Surrogate-model predictions

compound, space group, case, functional, remark, result
A-lanthanum oxide, -, W_{La}–Ga_{O} complex, ML-hybrid DFT (HSE06), shallow levels aren't counted, double acceptor level (−/2−) below Ec 1.06 eV
wurtzite aluminum nitride, -, interstitial vanadium atom next to a substitutional iron impurity at the aluminum site, estimated hybrid DFT (HSE06), -, "E_bind (Fe_{Al}⁰ + vanadiumᵢ²⁺ → (Fe_{Al}–vanadiumᵢ)²⁺, positive = bound) 1.01 eV"
alpha-gallium nitride, -, Fᵢ–C_{Ga} complex, surrogate hybrid DFT (HSE06), -, "E_bind (neutral defects, positive = bound) 4.01 eV"
β-Ga2O3, C2/m, Mo on Ga's site next to interstitial K, ML-estimated hybrid DFT (HSE06), -, "E_bind (Mo_{Ga}⁰ + Kᵢ⁺ → (Mo_{Ga}–Kᵢ)⁺, positive = bound) 0.11 eV"
ZnTe, F-43m, "O migration by the vacancy mechanism, zinc-blende, on Te's site, paired with a vacancy of Te, charge -2", ML-estimated hybrid DFT (HSE06), -, migration barrier 2.21 eV
C, Fd-3m, Li on C's site next to O on C's site, estimated hybrid DFT (HSE06), -, "E_bind (Li_{C}⁰ + O_{C}⁺ → (Li_{C}–O_{C})⁺, positive = bound) 5.38 eV"
m-hafnium oxide, -, Ti_{Hf}–Br_{O} complex, ML-hybrid DFT (HSE06), -, "E_bind (Br_{O}⁻ + Ti_{Hf}⁻ → (Br_{O}–Ti_{Hf})²⁻, positive = bound) 0.89 eV"
alpha-alumina, No. 167, Ga_{O}–Fe_{Al} complex, estimated hybrid DFT (HSE06), -, "E_bind (Fe_{Al}⁻ + Ga_{O}⁻ → (Fe_{Al}–Ga_{O})²⁻, positive = bound) 0.63 eV"
Ge, Fd-3m, "Nb migration by the interstitial mechanism, diamond-cubic, charge +3", ML-hybrid DFT (HSE06), -, migration barrier 1.34 eV
hafnon (hafnium silicate), -, S_{O}–Fe_{Si} complex, ML-hybrid DFT (HSE06), shallow levels aren't counted, double acceptor level (−/2−) above Ev 4.65 eV
tetragonal zirconia, -, "oxygen-vacancy-assisted migration of oxygen-site nitrogen, +1 charge state", ML-estimated DFT (r2SCAN), -, migration barrier 1.14 eV
zinc-blende aluminum arsenide, -, "aluminum-vacancy-assisted migration of aluminum-site gallium, -3 charge state", surrogate hybrid DFT (HSE06), -, migration barrier 1.99 eV